ML estimates (not first-principles results)

When monoclinic Na2MnS3 (space group C2/m) is calculated with ML-r²SCAN+U and HSE06, the clamped-ion polarisability is 19.4 Å³ per formula unit.
When Tl2O2 (space group P-62m) is calculated with ML-hybrid DFT (HSE06), the clamped-ion polarisability is 5.51 Å³ per formula unit.
We ran ML-r²SCAN and r²SCAN+rVV10 on triclinic Rb15Ca4Bi6Cl41 (space group P1) and found that its clamped-ion polarisability is 85 Å³ per formula unit.
When Ag6TaNbTe8 (space group P-4m2) is calculated with ML-hybrid DFT (HSE06), the clamped-ion polarisability is 78 Å³ per formula unit.
We ran ML-DFT (r2SCAN) on tetragonal SrAu2Cl8 (space group I422) and found that its clamped-ion polarisability is 35.2 Å³ per formula unit.
We ran ML-hybrid DFT (HSE06) on CaCoF4 (space group Cc) and found that its clamped-ion polarisability is 5.32 Å³ per formula unit.
When cubic BaSrMgMoO6 (space group F-43m) is calculated with ML-hybrid DFT (HSE06), the clamped-ion polarisability is 16.0 Å³ per formula unit.
We ran ML-hybrid DFT (HSE06) on orthorhombic Sn5Se2S3O20 (space group F222) and found that its clamped-ion polarisability is 44.6 Å³ per formula unit.
When Ag5NpO6 (space group C2/m) is calculated with ML-DFT (r2SCAN), the clamped-ion polarisability is 28.2 Å³ per formula unit.
When orthorhombic Al2SnTeO8 (space group P212121) is calculated with ML-r²SCAN+U and HSE06, the clamped-ion polarisability is 13.3 Å³ per formula unit.
We ran ML-r²SCAN and r²SCAN+rVV10 on orthorhombic SrCu2Te2 (space group Pnma) and found that its clamped-ion polarisability is 21.7 Å³ per formula unit.
We ran ML-hybrid DFT (HSE06) on orthorhombic Pr2GeO5 (space group Pnma) and found that its clamped-ion polarisability is 13.0 Å³ per formula unit.
We ran ML-hybrid DFT (HSE06) on triclinic Cr8SbAs7S24 (space group P-1) and found that its clamped-ion polarisability is 85 Å³ per formula unit.
When monoclinic K2SrCdRu2O6 (space group P21/m) is calculated with ML-PBEsol+U, the clamped-ion polarisability is 27.7 Å³ per formula unit.
When rhombohedral NaCa3SbO6 (space group R-3c) is calculated with ML-hybrid DFT (HSE06), the clamped-ion polarisability is 14.7 Å³ per formula unit.
When monoclinic SiAs2Se7 (space group Cm) is calculated with ML-hybrid DFT (HSE06), the clamped-ion polarisability is 45.3 Å³ per formula unit.
When hexagonal BiInGa2S6 (space group P63/mmc) is calculated with ML-hybrid DFT (HSE06), the clamped-ion polarisability is 37.0 Å³ per formula unit.
We ran ML-hybrid DFT (HSE06) on trigonal Bi6Co3O14 (space group P3) and found that its clamped-ion polarisability is 54.2 Å³ per formula unit.
We ran ML-hybrid DFT (HSE06) on rhombohedral TlSmSe2 (space group R-3m) and found that its clamped-ion polarisability is 19.1 Å³ per formula unit.
We ran ML-hybrid DFT (HSE06) on orthorhombic zinc tellurite (ZnTeO3) (space group Pnma) and found that its clamped-ion polarisability is 7.9 Å³ per formula unit.
We ran ML-DFT (r2SCAN) on rhombohedral NaBaAsO4 (space group R3m) and found that its clamped-ion polarisability is 10.0 Å³ per formula unit.
When monoclinic Ca5NiO6 (space group C2/m) is calculated with ML-hybrid DFT (HSE06), the clamped-ion polarisability is 17.1 Å³ per formula unit.
When monoclinic Mg6Te5S (space group C2/m) is calculated with ML-DFT (r2SCAN), the clamped-ion polarisability is 46.7 Å³ per formula unit.
We ran ML-DFT (r2SCAN) on tetragonal Li5TaNbInO9 (space group I41/a) and found that its clamped-ion polarisability is 19.3 Å³ per formula unit.
When Na3Pd2F7 (space group Pba2) is calculated with ML-DFT (r2SCAN), the clamped-ion polarisability is 13.0 Å³ per formula unit.
We ran ML-PBEsol+U on Ca3MgIrO6 (space group R-3c) and found that its clamped-ion polarisability is 19.1 Å³ per formula unit.
We ran ML-DFT (r2SCAN) on rhombohedral Mg2FeVO6 (space group R3) and found that its clamped-ion polarisability is 14.3 Å³ per formula unit.
When monoclinic Ba2VGe3N7 (space group C2/c) is calculated with ML-hybrid DFT (HSE06), the clamped-ion polarisability is 27.4 Å³ per formula unit.
We ran ML-DFT (r2SCAN) on CsWO2(PO4) (space group R-3m) and found that its clamped-ion polarisability is 15.3 Å³ per formula unit.
When Pd2Lu2O7 (space group Fd-3m) is calculated with ML-DFT (r2SCAN), the clamped-ion polarisability is 20.7 Å³ per formula unit.
When KO3 (space group I4/mcm) is calculated with ML-r²SCAN and HSE06, the clamped-ion polarisability is 4.24 Å³ per formula unit.
We ran ML-DFT (r2SCAN) on orthorhombic AgB3Se5 (space group Pnma) and found that its clamped-ion polarisability is 28.1 Å³ per formula unit.